Formula & Method & Remark & Result \\
\hline
HgCdTe (Hg fraction 0.625)/CdSeTe (Te fraction 0.1875) heterojunction on CdS0.1875Te0.8125(110) & ML-HSE06+SOC & this method failed a lab check & valence band step from CdSe0.8125Te0.1875 to Hg0.625Cd0.375Te 0.8 eV \\
InAlP (In fraction 0.0625)/AlAsP (P fraction 0.1875) heterojunction on Si(001) & ML-HSE06+SOC & this method failed a lab check & valence band step from AlAs0.8125P0.1875 to In0.0625Al0.9375P -0.5 eV \\
AlGaP (Al fraction 0.375)/In0.5Al0.5As0.0625P0.9375 heterojunction on Ge(110) & ML-HSE06+SOC & this method failed a lab check & valence band step from In0.5Al0.5As0.0625P0.9375 to Al0.375Ga0.625P 0.1 eV \\
In0.3125Al0.6875As0.25Sb0.75/In0.625Ga0.375As0.5625Sb0.4375 heterojunction on InAs(001) & ML-HSE06+SOC & this method failed a lab check & valence band step from In0.625Ga0.375As0.5625Sb0.4375 to In0.3125Al0.6875As0.25Sb0.75 -0.1 eV \\
In0.875Ga0.125As/In0.5625Ga0.4375As0.8125Sb0.1875 on InP(001) & ML-HSE06+SOC & this method failed a lab check & valence band step from In0.5625Ga0.4375As0.8125Sb0.1875 to In0.875Ga0.125As -0.2 eV \\
Si0.625Ge0.3125Sn0.0625/SiGe (Ge fraction 0.6875) heterojunction on Si(110) & ML-HSE06+SOC & this method failed a lab check & valence band step from Si0.3125Ge0.6875 to Si0.625Ge0.3125Sn0.0625 -0.2 eV \\
Hg0.5625Cd0.4375Se/ZnSe0.375Te0.625 on Zn0.125Cd0.875Se(001) & ML-HSE06+SOC & this method failed a lab check & valence band step from ZnSe0.375Te0.625 to Hg0.5625Cd0.4375Se -0.2 eV \\
AlSb/AlGaSb (Al fraction 0.125) heterojunction on GaSb(110) & ML-HSE06+SOC & this method failed a lab check & valence band step from Al0.125Ga0.875Sb to AlSb -0.4 eV \\
InAlAs (In fraction 0.375)/AlAsSb (Sb fraction 0.625) heterojunction on InP(001) & ML-HSE06+SOC & this method failed a lab check & valence band step from AlAs0.375Sb0.625 to In0.375Al0.625As -0.4 eV \\
GaP0.375Sb0.625/Si0.125Ge0.875 on ZnSe0.9375Te0.0625(110) & ML-HSE06+SOC & this method failed a lab check & valence band step from Si0.125Ge0.875 to GaP0.375Sb0.625 0.0 eV \\
InGaAs (In fraction 0.9375)/AlGaSb (Al fraction 0.6875) heterojunction on InAs(001) & ML-HSE06+SOC & this method failed a lab check & valence band step from Al0.6875Ga0.3125Sb to In0.9375Ga0.0625As -0.3 eV \\
GaAsP (P fraction 0.125)/GaAs heterojunction on GaAs0.5P0.5(001) & ML-HSE06+SOC & this method failed a lab check & valence band step from GaAs to GaAs0.875P0.125 -0.1 eV \\
Cd0.0625Mg0.9375Se0.6875Te0.3125/AlAsSb (Sb fraction 0.625) heterojunction on Hg0.5Mg0.5S(110) & ML-HSE06+SOC & this method failed a lab check & valence band step from AlAs0.375Sb0.625 to Cd0.0625Mg0.9375Se0.6875Te0.3125 -1.4 eV \\
GaAs0.5625P0.4375/Si0.375Ge0.5625Sn0.0625 on GaAs(110) & ML-HSE06+SOC & this method failed a lab check & valence band step from Si0.375Ge0.5625Sn0.0625 to GaAs0.5625P0.4375 -0.5 eV \\
GaP/In0.125Al0.5Ga0.375As heterojunction on GaAs(110) & ML-HSE06+SOC & this method failed a lab check & valence band step from In0.125Al0.5Ga0.375As to GaP -0.1 eV \\
ZnCdSe (Zn fraction 0.3125)/In0.1875Al0.125Ga0.6875As heterojunction on InP(001) & ML-HSE06+SOC & this method failed a lab check & valence band step from In0.1875Al0.125Ga0.6875As to Zn0.3125Cd0.6875Se -0.8 eV \\